# Values estimated by a neural network for known or invented materials (not simulated directly)

[ML-r2SCAN+U] SrCo2P2O8 (P-1): shear modulus = 28.5 GPa
[ML-r2SCAN+U] MnFeF5 (C2/c): E_f = -2.75 eV/atom
[ML-r²SCAN] amorphous Co52Fe38B10 (remark: a learned potential made the glass; the modulus is about 15% above a fully relaxed glass's): E = 161 GPa
[ML-HSE] Mo6PrLi11O24 (P1): E_f = -2.20 eV/atom
[ML-r2SCAN+rVV10] amorphous Sb53Zn47 oxide (remark: a learned potential made the glass): mass density = 5.98 g cm⁻³
[ML-r²SCAN] PrC6N9 (Cmcm): ε(0) = 5.53
[ML-r2SCAN+rVV10] amorphous Al80Ni20 oxide (remark: a learned potential made the glass): formation energy per atom (E_form) = -2.99 eV/atom
[ML-r²SCAN] HfB2 on a diamond(001) substrate: interface energy E_int = 4.64 J m⁻²
[ML-r²SCAN] amorphous Fe-Hf-Ba-Ti (9 at.% Hf, 8 at.% Ba and 6 at.% Ti, balance Fe) (remark: a learned potential made the glass): mass density = 7.63 g cm⁻³
[ML-BEEF-vdW, on RPBE's structures] Ti2CuAl (P4/mmm), (102) surface: BEEF-vdW adsorption energy of CO = -2.37 eV
[an ML model of the study of a defect (r2SCAN, against HSE06's band edges, with one trapped carrier's self-interaction removed)] alpha-dibismuth trimolybdenum dodecaoxide, Ca at the Bi position (Ca_Bi) (remark: further charges may be stable): defect formation energy at mid-gap under the most favorable growth conditions = 0.71 eV
[ML-r²SCAN] In3PdRu2 (P-3m1): E_f = -0.22 eV/atom